Surrogate-model predictions

wurtzite GaN, magnesium in place of one gallium atom paired with tellurium in place of one nitrogen atom; ML-HSE06; binding energy of the pair in charge state +2: 1.68 eV
α-quartz GeO2 in P3121, S substituting for O and a single F atom replacing O on neighbouring sites; estimated HSE06; binding energy with pair and constituents neutral: 0.56 eV
polar orthorhombic HfO2, Sc on Hf's site next to Sn on Hf's site; surrogate HSE06; charge-conserving binding energy for Sc_Hf(-1) + Sn_Hf(0) → Sc_Hf–Sn_Hf(-1): 0.05 eV
α-Al2O3, Ca_Al-Sb_Al complex; surrogate HSE06; charge-conserving binding energy for Ca_Al(-1) + Sb_Al(0) → Ca_Al–Sb_Al(-1): 0.25 eV
bulk hexagonal BN, Mo_B-H_i complex; surrogate HSE06; binding energy of the -1 complex: 1.44 eV
alpha-quartz SiO2 in P3221, Be atom occupying a Si site paired with a F interstitial; ML-predicted HSE06; binding energy associated with Be_Si(-1) + F_i(-1) → Be_Si–F_i(-2): 0.03 eV
rutile TiO2, complex of a Cl atom occupying an O site and F on the O site; ML-HSE06; binding energy (positive if they attract) (Cl_O(+1) + F_O(0) → Cl_O–F_O(+1)): 0.01 eV
ZB GaAs, first-neighbour pair formed by interstitial Cu and interstitial Co; estimated HSE06; energy lowering upon pairing, Co_i(+1) + Cu_i(-1) → Co_i–Cu_i(0): 0.69 eV
diamond cubic Si in Fd-3m, Cl_Si substitution paired with a Ni atom at an interstitial site; ML-HSE06; binding energy (positive if they attract) (between neutral defects): 0.58 eV
bixbyite In2O3 in Ia-3, nearest-neighbour configuration of Cd on the In sublattice and substitutional Cl on the O site; ML-estimated HSE06; pair binding energy for a Fermi level at the host's own trapped hole's level: 0.09 eV
hafnon, HfSiO4, Cu at a Hf site paired with a vacancy on the Si site; ML-predicted HSE06; neutral binding energy: 1.48 eV
zinc-blende BAs, Sb_B-H_i complex; ML-estimated HSE06; charge-conserving binding energy for Sb_B(+1) + H_i(-1) → Sb_B–H_i(0): 1.03 eV
4H-SiC, nearest-neighbour configuration of Cl at an interstitial site and one N atom in an interstitial position; ML-predicted HSE06; binding energy for Cl_i(-1) + N_i(-1) → Cl_i–N_i(-2): 0.76 eV
rhombohedral LaAlO3, nearest-neighbour pair of substitutional Si on the O site and one Li atom in place of a host La atom; ML-estimated HSE06; pair binding energy at total charge +2: 3.36 eV
zinc-blende GaSb, F at an interstitial site and the H_i defect side by side; ML-predicted HSE06; binding energy in the neutral charge state: 1.44 eV
alpha-SnO, Ga on Sn's site next to interstitial Mn; estimated HSE06; pair binding energy for a Fermi level at mid-gap: 1.08 eV
diamond-cubic Ge in Fd-3m, nearest-neighbor pair of a Ta_Ge substitution and boron substituting for germanium; surrogate HSE06; binding energy (positive if they attract) (B_Ge(-1) + Ta_Ge(+1) → B_Ge–Ta_Ge(0)): 0.41 eV
β-Si3N4 in P63/m, B on Si's site next to Zr on Si's site; ML-HSE06; binding energy for B_Si(-1) + Zr_Si(-2) → B_Si–Zr_Si(-3): -0.56 eV
zinc-blende InP, La on In's site next to P on In's site; estimated HSE06; binding energy of the neutral pair: 0.37 eV
InGaZnO4 in P2/m, Sb_In-Be_i complex, an ordered alloy; estimated HSE06; binding energy for Sb_In(+2) + Be_i(+2) → Sb_In–Be_i(+4): -1.4 eV
sinoite (Si2N2O), beryllium interstitial beside nitrogen in place of one oxygen atom; estimated HSE06; equilibrium binding energy at the conduction band's bottom: 0.27 eV
SiGe, ordered as zinc blende (the real alloy is random), substitutional nitrogen on the germanium sublattice next to interstitial manganese; estimated HSE06; binding energy when E_F lies at mid-gap: 1.65 eV
bixbyite Sc2O3, Si on Sc's site next to interstitial Li; estimated HSE06; binding energy (positive if they attract) (Si_Sc(-1) + Li_i(-1) → Si_Sc–Li_i(-2)): 0.84 eV
molybdenite (MoS2) in P63/mmc, complex of titanium on the molybdenum site and an extra, interstitial lithium atom; surrogate HSE06; binding energy of the pair in charge state 0: 0.48 eV
wurtzite AlN, As-on-N substitution with Al substituting for N as its nearest neighbour; ML-predicted HSE06; E_B (neutral): 0.88 eV
monoclinic ZrO2, single Sn atom replacing Zr adjacent to Ta on the Zr sublattice; ML-predicted HSE06; binding energy of the pair in charge state +1: 0.09 eV
zircon, ZrSiO4, S substituting for O paired with the Re-on-Zr substitution at nearest-neighbour distance; ML-estimated HSE06; complex binding energy for total charge -1: 0.84 eV
hexagonal La2O3 in P-3m1, N on O's site next to Ta on La's site; ML-predicted HSE06; energy released by the reaction N_O(-1) + Ta_La(+2) → N_O–Ta_La(+1): 0.88 eV
Hf0.5Zr0.5O2 in hafnia's polar orthorhombic form, with Hf and Zr in alternate (001) planes, Fe at a Zr site next to a Mg_Hf substitution; surrogate HSE06; E_B (neutral): 0.79 eV
rock-salt MgO, Mg_i-Ni_i pair; surrogate HSE06; energy released by the reaction Mg_i(+2) + Ni_i(+1) → Mg_i–Ni_i(+3): -0.81 eV
rutile SnO2 in P42/mnm, complex of carbon at an oxygen site and a tantalum atom occupying a tin site; ML-HSE06; charge-conserving binding energy for C_O(+6) + Ta_Sn(+1) → C_O–Ta_Sn(+7): -1.66 eV
wurtzite ZnO in P63mc, Ta atom occupying a Zn site beside Ag at a Zn site; surrogate HSE06; E_B (neutral): 2.16 eV